β-Al₀.₇₅In₀.₂₅GaO₃–β-AlGaO₃ heterointerface, pseudomorphic on β-AlIn₀.₂₅Ga₀.₇₅O₃(2̄01); an ML model of a dielectric-dependent hybrid + spin-orbit coupling (remark: this method failed a lab check); valence band offset ΔEv (positive if lower in the second layer) 0.3 eV
β-Al₀.₇₅In₀.₂₅GaO₃–β-Al₀.₇₅Ga₁.₂₅O₃ heterointerface, pseudomorphic on β-AlGaO₃(010); an ML model of a dielectric-dependent hybrid + spin-orbit coupling (remark: this method failed a lab check); valence band offset ΔEv (positive if lower in the second layer) 0.0 eV
SrSn₀.₂₅Ti₀.₇₅O₃–silver tantalate heterointerface, pseudomorphic on BaTiO₃(001); an ML model of a dielectric-dependent hybrid + spin-orbit coupling (remark: this method failed a lab check); valence band offset ΔEv (positive if lower in the second layer) -0.5 eV
KTaO3/SrZrO3 on PbZr0.75Ti0.25O3(001); an ML model of a dielectric-dependent hybrid + spin-orbit coupling (remark: this method failed a lab check); valence band offset ΔEv (positive if lower in the second layer) 0.5 eV
β-Al1.25In0.25Ga0.5O3/β-Al0.25Ga1.75O3 on β-Al1.5In0.5O3(−201); an ML model of a dielectric-dependent hybrid + spin-orbit coupling (remark: this method failed a lab check); valence band offset ΔEv (positive if lower in the second layer) -0.1 eV
β-Al₀.₇₅In₀.₅Ga₀.₇₅O₃–β-In₀.₅Ga₁.₅O₃ heterointerface, pseudomorphic on β-Al₁.₂₅In₀.₅Ga₀.₂₅O₃(010); an ML model of a dielectric-dependent hybrid + spin-orbit coupling (remark: this method failed a lab check); valence band offset ΔEv (positive if lower in the second layer) 0.0 eV
β-Al₁.₅Ga₀.₅O₃–β-Al₀.₇₅In₀.₂₅GaO₃ heterointerface, pseudomorphic on β-Al₀.₅Ga₁.₅O₃(001); an ML model of a dielectric-dependent hybrid + spin-orbit coupling (remark: this method failed a lab check); valence band offset ΔEv (positive if lower in the second layer) -0.3 eV
calcium zirconate–Ba₀.₅Sr₀.₅TiO₃ heterointerface, pseudomorphic on AgTaO₃(001); an ML model of a dielectric-dependent hybrid + spin-orbit coupling (remark: this method failed a lab check); valence band offset ΔEv (positive if lower in the second layer) -0.8 eV
SrSn₀.₇₅Ti₀.₂₅O₃–sodium antimonate heterointerface, pseudomorphic on SrSn₀.₇₅Ti₀.₂₅O₃(001); an ML model of a dielectric-dependent hybrid + spin-orbit coupling (remark: this method failed a lab check); valence band offset ΔEv (positive if lower in the second layer) 0.2 eV
β-AlGaO₃–β-AlIn₀.₅Ga₀.₅O₃ heterointerface, pseudomorphic on β-Al₀.₂₅In₀.₂₅Ga₁.₅O₃(001); an ML model of a dielectric-dependent hybrid + spin-orbit coupling (remark: this method failed a lab check); valence band offset ΔEv (positive if lower in the second layer) -0.1 eV
β-In₀.₂₅Ga₁.₇₅O₃–β-Al₀.₅In₀.₅GaO₃ heterointerface, pseudomorphic on β-Al₀.₂₅Ga₁.₇₅O₃(2̄01); an ML model of a dielectric-dependent hybrid + spin-orbit coupling (remark: this method failed a lab check); valence band offset ΔEv (positive if lower in the second layer) -0.3 eV
lead metastannate–barium titanate heterointerface, pseudomorphic on KNbO₃(001); an ML model of a dielectric-dependent hybrid + spin-orbit coupling (remark: this method failed a lab check); valence band offset ΔEv (positive if lower in the second layer) 0.2 eV